Surrogate-model predictions

Compound	Functional	Remark	Result
hexagonal Y$_5$Ge$_3$(10$\bar{1}$0) on a hexagonal LaSeF(10$\bar{1}$0) substrate	ML-r²SCAN+rVV10	this method failed a lab check: work of separation	work per unit area to separate the interface into two free surfaces 1.41 J m-2
P-4m2 InGaAs2(100) [zincblende (110)] on P213 RuSi(110)	ML-r²SCAN+rVV10	-	work per unit area to separate the interface into two free surfaces 1.92 J m-2
cubic HfIr$_3$(110) on an orthorhombic PtSi(100) substrate	ML-r²SCAN+rVV10	-	work per unit area to separate the interface into two free surfaces 4.75 J m-2
hexagonal NbAu$_2$(11$\bar{2}$0) on a tetragonal Sn(110) substrate	ML-r²SCAN+rVV10	-	work per unit area to separate the interface into two free surfaces 2.26 J m-2
orthorhombic Cu$_3$Sn(001) on a rhombohedral RbErS$_2$(10$\bar{1}$4) substrate	ML-r²SCAN+rVV10	this method failed a lab check: work of separation	work per unit area to separate the interface into two free surfaces 0.65 J m-2
Cu(111) in contact with rock salt-structured HfN(110)	ML-r²SCAN+rVV10	this method has passed no lab check, and failed one on pairs that react	reversible work per unit area to separate the interface into two free surfaces 3.13 J m-2
orthorhombic BaMgF$_4$(010) on a cubic PtP$_2$(110) substrate	ML-r²SCAN+rVV10	-	work per unit area to separate the interface into two free surfaces 0.45 J m-2
orthorhombic VB(010) on a hexagonal ScB$_2$(10$\bar{1}$1) substrate	ML-r²SCAN+rVV10	-	work per unit area to separate the interface into two free surfaces 4.63 J m-2
cubic Nb$_3$Te(100) on a cubic Si(100) substrate	ML-r²SCAN+rVV10	this method failed a lab check: work of separation	work per unit area to separate the interface into two free surfaces 3.39 J m-2
cubic LaZn(110) on a cubic Pb(111) substrate	ML-r²SCAN+rVV10	-	work per unit area to separate the interface into two free surfaces 1.49 J m-2
tetragonal NbIr(101) on a TiO$_2$(110) [P4$_2$/mnm] substrate	ML-r²SCAN+rVV10	this method failed a lab check: work of separation	work per unit area to separate the interface into two free surfaces 2.27 J m-2
Pm-3m NbO(100) on P63/mmc YCuO2(11-22)	ML-r²SCAN+rVV10	this method failed a lab check: work of separation	work per unit area to separate the interface into two free surfaces 2.33 J m-2
cubic ScPt(110) on a cubic Mg$_2$Si(110) substrate	ML-r²SCAN+rVV10	this method failed a lab check: work of separation	work per unit area to separate the interface into two free surfaces 2.34 J m-2
cubic TaC(100) on a rhombohedral SmSI(0001) substrate	ML-r²SCAN+rVV10	this method failed a lab check: work of separation	work per unit area to separate the interface into two free surfaces 0.43 J m-2
Im-3m Nb(111) on Pm-3m AuZn(100)	ML-r²SCAN+rVV10	-	work per unit area to separate the interface into two free surfaces 3.87 J m-2
cubic CoSi$_2$(110) on a cubic TaIr$_3$(100) substrate	ML-r²SCAN+rVV10	-	work per unit area to separate the interface into two free surfaces 5.02 J m-2
cubic Co$_2$FeGa(111) on a TaN(11$\bar{2}$0) [P$\bar{6}$m2] substrate	ML-r²SCAN+rVV10	-	work per unit area to separate the interface into two free surfaces 4.66 J m-2
Fm-3m Rh(111) on P63/mmc Ti2AlC(0001)	ML-r²SCAN+rVV10	-	work per unit area to separate the interface into two free surfaces 6.05 J m-2
I4/mcm Hf2Si(211) on I4/mcm Co2B(110)	ML-r²SCAN+rVV10	-	work per unit area to separate the interface into two free surfaces 4.74 J m-2
Ccce AuSn4(010) on Fm-3m NaI(110)	ML-r²SCAN+rVV10	this method failed a lab check: work of separation	work per unit area to separate the interface into two free surfaces 0.29 J m-2
Pb(111) in contact with γ-LiAlO2-structured LiAlO$_2$(100)	ML-r²SCAN+rVV10	this method failed a lab check: a work of adhesion's change between two substrates	reversible work per unit area to separate the interface into two free surfaces 0.35 J m-2
cubic InTe(111) on an orthorhombic ZrPtGe(001) substrate	ML-r²SCAN+rVV10	-	work per unit area to separate the interface into two free surfaces 1.79 J m-2
cubic ErMg(100) on a cubic Mo$_3$Si(100) substrate	ML-r²SCAN+rVV10	-	work per unit area to separate the interface into two free surfaces 3.35 J m-2
Pm-3m NbO(100) on Im-3m Ir3Ge7(100)	ML-r²SCAN+rVV10	-	work per unit area to separate the interface into two free surfaces 3.63 J m-2
hexagonal Cd(0001) on an orthorhombic BaPdS$_2$(110) substrate	ML-r²SCAN+rVV10	this method failed a lab check: work of separation	work per unit area to separate the interface into two free surfaces 0.58 J m-2
P4/mmm MnGa(001) on Pa-3 MgSe2(100)	ML-r²SCAN+rVV10	this method failed a lab check: work of separation	work per unit area to separate the interface into two free surfaces 2.27 J m-2
cubic DyH$_2$(111) on a hexagonal Zn(0001) substrate	ML-r²SCAN+rVV10	-	work per unit area to separate the interface into two free surfaces 1.45 J m-2
R-3 ZnTiO3(0001) on F-43m BN(111)A	ML-r²SCAN+rVV10	-	work per unit area to separate the interface into two free surfaces 2.82 J m-2
P63/mcm Zr5Al3C(10-10) on Pnnm CrB4(100)	ML-r²SCAN+rVV10	-	work per unit area to separate the interface into two free surfaces 4.77 J m-2
P63/m Nb3Se4(11-20) on Fm-3m Rh(111)	ML-r²SCAN+rVV10	-	work per unit area to separate the interface into two free surfaces 1.97 J m-2
tetragonal Mo$_5$Si$_3$(110) on a rhombohedral RbHoO$_2$(10$\bar{1}$4) substrate	ML-r²SCAN+rVV10	this method failed a lab check: work of separation	work per unit area to separate the interface into two free surfaces 1.33 J m-2
cubic VH$_2$(111) on a cubic AlAs(110) substrate	ML-r²SCAN+rVV10	this method failed a lab check: work of separation	work per unit area to separate the interface into two free surfaces 0.91 J m-2